Machine-learning estimates, not calculations

At the surrogate HSE06 hybrid DFT level, F_i-B_C in 4H-CSi (remark: shallow levels aren't counted) shows a (2+/+) charge transition level above the VBM of 0.33 eV. According to estimated HSE06 hybrid DFT, Ba_Hf-Ag_Hf in monoclinic HfO2 has a binding energy for (Ag_Hf-Ba_Hf)³⁻ formed from Ag_Hf⁻ + Ba_Hf²⁻ (isolated defects minus complex) of 0.99 eV.